Surrogate-model predictions

Crystal, Case, Method, Fixed-charge binding energy for In_Al(0) + Cr_i(-1) → In_Al–Cr_i(-1) [eV]
θ-Al2O3, single Cr interstitial directly beside a single In atom replacing Al, ML-predicted HSE06, 0.62